Machine-learning estimates, not calculations

The +3 state of Fe interstitial in SiC (space group P63mc) (4H) was studied in surrogate HSE06, where its migration barrier equals 2.92 eV.